Surrogate-model predictions

Within estimated HSE06, the 1NN complex of an interstitial F atom with an extra Na atom between lattice sites in monoclinic ZrO2 (space group P21/c) is found to have a binding energy in the neutral charge state of 4.45 eV.

Sb at a site normally held by Sr and W occupying one Sr site on neighbouring sites in tetragonal SrTiO3 (space group I4/mcm) was studied in estimated HSE06, where its binding energy of the neutral pair equals 0.77 eV.

Mg occupying one In site in the first coordination shell of a single H interstitial in In0.5Ga0.5As, with In and Ga in alternate (001) planes (the real alloy is mostly random) was studied in surrogate HSE06, where its binding energy (positive if they attract) (Mg_In(-1) + H_i(+1) → Mg_In–H_i(0)) equals 0.54 eV.

Ni occupying one La site adjacent to the Na interstitial in hexagonal La2O3 (space group P-3m1) was studied in ML-predicted HSE06, where its equilibrium binding energy at mid-gap equals 0.67 eV.